{"formula": "single-layer BiOI/Sn(100)", "xc": "ML-r2SCAN+rVV10", "unrelaxed work of adhesion [J/m²]": 0.3}
{"formula": "RaAl4O7", "sg": "I213", "xc": "ML-DFT (r2SCAN)", "compression modulus [GPa]": 102}
{"formula": "cubic silicon", "sg": "Fd-3m, no. 227", "case": "point defect Fe_Si", "xc": "ML-hybrid DFT (HSE06)", "remark": "further charges may be stable", "ε(+1/0) − E_v [eV]": 0.1}
{"formula": "orthorhombic Mg2ZnO3 (magnesium zinc oxide)", "sg": "Cmc21, no. 36", "case": "point defect F_O, in the growth that favours it most", "xc": "ML-r2SCAN with HSE06 band edges", "remark": "further charges may be stable", "formation energy with the Fermi level at midgap [eV]": -0.1}
{"formula": "Cs2PbCl6(111)/YOH(0001) [R-3m]", "xc": "ML-r2SCAN+rVV10 with HSE06 band edges", "valence band lineup (Cs2PbCl6 measured from YOH) [eV]": -1.7}
{"formula": "HfO2", "sg": "P21/c", "case": "Al on Hf's site", "xc": "ML-r2SCAN with HSE06 band edges", "remark": "further charges may be stable", "ε(0/-1) − E_v [eV]": 1.0}
{"formula": "body-centered cubic gallium", "sg": "Im-3m, no. 229", "case": "Mn as a dilute alloying solute", "xc": "ML-DFT (r2SCAN)", "ΔH_sol (elemental solute reference) [eV]": -0.3}
{"formula": "MgIr2Zn3Ge2", "sg": "P3m1", "xc": "ML-DFT (r2SCAN)", "compression modulus [GPa]": 138}
{"formula": "P-3m1 SrMg2Sb2(0001) on F-43m GaSb(110)", "xc": "ML-r2SCAN+rVV10 with HSE06 band edges", "valence band lineup (SrMg2Sb2 measured from GaSb) [eV]": -0.3}
{"formula": "orthorhombic intermetallic Y9Fe3Cu7Ru8", "sg": "Fddd, no. 70", "xc": "ML-DFT (r2SCAN)", "plasma energy ħω_p [eV]": 2.1}
{"formula": "RbBC7", "sg": "P-421c", "case": "(102) surface", "xc": "ML-r2SCAN+rVV10", "valence band maximum below the vacuum level [eV]": 3.4}
{"formula": "orthorhombic Fe3Pu2Lu6TeC16", "sg": "Ibam, no. 72", "xc": "ML-DFT (r2SCAN)", "plasma energy ħω_p [eV]": 0.6}
{"formula": "non-crystalline Si29Ti2.7Al2O66.3", "xc": "ML-DFT (r2SCAN)", "remark": "a learned potential made the glass", "energy of formation (E_form) [eV per atom]": -2.9}
{"formula": "single-layer InSe/TiSe2", "xc": "ML-r2SCAN+rVV10", "unrelaxed work of adhesion [J/m²]": 0.2}
{"formula": "L12 CuNi3", "xc": "ML-DFT (r2SCAN)", "mean linear CTE at room temperature [ppm/°C]": 12}
{"formula": "ZnTi4Ca3", "sg": "Pmma", "xc": "ML-r2SCAN, quasi-harmonic to first order", "average linear CTE at room temperature (r2SCAN) [ppm/°C]": 14}